Estimates from a network trained on simulations for possibly hypothetical materials (not simulated directly).

At the ML-DFT (r2SCAN) level, HgAg4Ge2 (space group I4/mmm) shows an elastic constant (C13) of 59 GPa.